{"compound": "amorphous Ag37Te30Se33", "method": "ML-r2SCAN with HSE06's shift", "remark": "a learned potential made the glass; this method failed a lab check", "predicted Tauc gap energy E_T [eV]": 0.58}
{"compound": "amorphous Si53Y29Zr10Ti8 oxide", "method": "ML-r2SCAN with HSE06's shift", "remark": "a learned potential made the glass; this method failed a lab check", "predicted Tauc gap energy E_T [eV]": 4.69}
{"compound": "amorphous aluminum tantalum oxide (Al₀.₆₉Ta₀.₃₁O₁.₈₁)", "method": "ML-r2SCAN with HSE06's shift", "remark": "a learned potential made the glass; this method failed a lab check", "predicted Tauc gap energy E_T [eV]": 4.99}
{"compound": "amorphous W81Al19 oxide", "method": "ML-r2SCAN with HSE06's shift", "remark": "a learned potential made the glass; this method failed a lab check", "predicted Tauc gap energy E_T [eV]": 4.12}
{"compound": "a-Te-Ge-As (40 at.% Ge and 6 at.% As, balance Te)", "method": "ML-r2SCAN with HSE06's shift", "remark": "a learned potential made the glass; this method failed a lab check", "predicted Tauc gap energy E_T [eV]": 0.41}
{"compound": "amorphous boron zinc magnesium oxide (B₀.₅Zn₀.₃Mg₀.₂O₁.₂₅)", "method": "ML-r2SCAN with HSE06's shift", "remark": "a learned potential made the glass; this method failed a lab check", "predicted Tauc gap energy E_T [eV]": 4.75}
{"compound": "amorphous Sb54Si12Ge34", "method": "ML-r2SCAN with HSE06's shift", "remark": "a learned potential made the glass; this method failed a lab check", "predicted Tauc gap energy E_T [eV]": 0.27}
{"compound": "a-SiBTiON (25.3 at.% Si, 10.8 at.% B, 4 at.% Ti, 29.9 at.% O and 29.9 at.% N)", "method": "ML-r2SCAN with HSE06's shift", "remark": "a learned potential made the glass; this method failed a lab check", "predicted Tauc gap energy E_T [eV]": 3.61}
{"compound": "amorphous Al67N33 oxynitride with 16% N", "method": "ML-r2SCAN with HSE06's shift", "remark": "a learned potential made the glass; this method failed a lab check", "predicted Tauc gap energy E_T [eV]": 4.37}
{"compound": "amorphous germanium bismuth hafnium oxide (Ge₀.₅₁Bi₀.₂₅Hf₀.₂₄O₁.₈₇₅)", "method": "ML-r2SCAN with HSE06's shift", "remark": "a learned potential made the glass; this method failed a lab check", "predicted Tauc gap energy E_T [eV]": 4.37}
{"compound": "a-SiZrAlON (33.3 at.% Si, 3.5 at.% Zr, 1.9 at.% Al, 30.6 at.% O and 30.6 at.% N)", "method": "ML-r2SCAN with HSE06's shift", "remark": "a learned potential made the glass; this method failed a lab check", "predicted Tauc gap energy E_T [eV]": 3.89}
{"compound": "a-AlSiON (28.9 at.% Al, 11.2 at.% Si, 47.9 at.% O and 12 at.% N)", "method": "ML-r2SCAN with HSE06's shift", "remark": "a learned potential made the glass; this method failed a lab check", "predicted Tauc gap energy E_T [eV]": 5.31}
{"compound": "amorphous hafnium titanium boron oxide (Hf₀.₄₆Ti₀.₄₁B₀.₁₃O₁.₉₃₅)", "method": "ML-r2SCAN with HSE06's shift", "remark": "a learned potential made the glass; this method failed a lab check", "predicted Tauc gap energy E_T [eV]": 4.23}
{"compound": "a-HfYON (28.9 at.% Hf, 8.1 at.% Y, 49.1 at.% O and 13.9 at.% N)", "method": "ML-r2SCAN with HSE06's shift", "remark": "a learned potential made the glass; this method failed a lab check", "predicted Tauc gap energy E_T [eV]": 3.85}
{"compound": "amorphous bismuth barium oxide (Bi₀.₇₂Ba₀.₂₈O₁.₃₆)", "method": "ML-r2SCAN with HSE06's shift", "remark": "a learned potential made the glass; this method failed a lab check", "predicted Tauc gap energy E_T [eV]": 3.01}
{"compound": "amorphous silicon boron phosphorus oxide (Si₀.₅B₀.₃₆P₀.₁₄O₁.₈₉)", "method": "ML-r2SCAN with HSE06's shift", "remark": "a learned potential made the glass; this method failed a lab check", "predicted Tauc gap energy E_T [eV]": 7.96}
{"compound": "amorphous Hf47Si33Al20 oxynitride with 29% N", "method": "ML-r2SCAN with HSE06's shift", "remark": "a learned potential made the glass; this method failed a lab check", "predicted Tauc gap energy E_T [eV]": 4.23}
{"compound": "amorphous lanthanum zinc germanium oxide (La₀.₄₇Zn₀.₃₉Ge₀.₁₄O₁.₃₇₅)", "method": "ML-r2SCAN with HSE06's shift", "remark": "a learned potential made the glass; this method failed a lab check", "predicted Tauc gap energy E_T [eV]": 4.15}
{"compound": "a-Se-Sb-Te (26 at.% Sb and 19 at.% Te, balance Se)", "method": "ML-r2SCAN with HSE06's shift", "remark": "a learned potential made the glass; this method failed a lab check", "predicted Tauc gap energy E_T [eV]": 0.94}
{"compound": "a-Te-In-Al (39 at.% In and 18 at.% Al, balance Te)", "method": "ML-r2SCAN with HSE06's shift", "remark": "a learned potential made the glass; this method failed a lab check", "predicted Tauc gap energy E_T [eV]": 0.76}
{"compound": "a-Se-Ge-As-Sb (15 at.% Ge, 12 at.% As and 10 at.% Sb, balance Se)", "method": "ML-r2SCAN with HSE06's shift", "remark": "a learned potential made the glass; this method failed a lab check", "predicted Tauc gap energy E_T [eV]": 1.67}
{"compound": "a-Ta-Si-Ge-Se (34 at.% Si, 13 at.% Ge and 13 at.% Se, balance Ta)", "method": "ML-r2SCAN with HSE06's shift", "remark": "a learned potential made the glass; this method failed a lab check", "predicted Tauc gap energy E_T [eV]": 2.36}
{"compound": "a-SiBiON (34.8 at.% Si, 5.7 at.% Bi, 22.6 at.% O and 36.9 at.% N)", "method": "ML-r2SCAN with HSE06's shift", "remark": "a learned potential made the glass; this method failed a lab check", "predicted Tauc gap energy E_T [eV]": 3.79}
{"compound": "a-Si-Se-Te (39 at.% Se and 11 at.% Te, balance Si)", "method": "ML-r2SCAN with HSE06's shift", "remark": "a learned potential made the glass; this method failed a lab check", "predicted Tauc gap energy E_T [eV]": 1.75}
{"compound": "amorphous Hf56Sc33Si11 oxynitride with 40% N", "method": "ML-r2SCAN with HSE06's shift", "remark": "a learned potential made the glass; this method failed a lab check", "predicted Tauc gap energy E_T [eV]": 3.59}
{"compound": "amorphous lead aluminum titanium oxide (Pb₀.₇₃Al₀.₁₈Ti₀.₀₉O₁.₁₈)", "method": "ML-r2SCAN with HSE06's shift", "remark": "a learned potential made the glass; this method failed a lab check", "predicted Tauc gap energy E_T [eV]": 2.93}
{"compound": "a-Te-As-Se-Si (27 at.% As, 26 at.% Se and 7 at.% Si, balance Te)", "method": "ML-r2SCAN with HSE06's shift", "remark": "a learned potential made the glass; this method failed a lab check", "predicted Tauc gap energy E_T [eV]": 0.97}
{"compound": "a-Zn-Se-Nb (36 at.% Se and 22 at.% Nb, balance Zn)", "method": "ML-r2SCAN with HSE06's shift", "remark": "a learned potential made the glass; this method failed a lab check", "predicted Tauc gap energy E_T [eV]": 1.91}
{"compound": "amorphous titanium aluminum strontium hafnium oxide (Ti₀.₄Al₀.₂₇Sr₀.₂₆Hf₀.₀₇O₁.₆₀₅)", "method": "ML-r2SCAN with HSE06's shift", "remark": "a learned potential made the glass; this method failed a lab check", "predicted Tauc gap energy E_T [eV]": 4.59}
{"compound": "a-YSiMgON (22.1 at.% Y, 15 at.% Si, 2.4 at.% Mg, 50.2 at.% O and 10.3 at.% N)", "method": "ML-r2SCAN with HSE06's shift", "remark": "a learned potential made the glass; this method failed a lab check", "predicted Tauc gap energy E_T [eV]": 4.73}
{"compound": "amorphous tantalum lanthanum oxide (Ta₀.₅₅La₀.₄₅O₂.₀₅)", "method": "ML-r2SCAN with HSE06's shift", "remark": "a learned potential made the glass; this method failed a lab check", "predicted Tauc gap energy E_T [eV]": 5.04}
{"compound": "amorphous germanium tantalum aluminum oxide (Ge₀.₅₃Ta₀.₂₆Al₀.₂₁O₂.₀₂₅)", "method": "ML-r2SCAN with HSE06's shift", "remark": "a learned potential made the glass; this method failed a lab check", "predicted Tauc gap energy E_T [eV]": 5.01}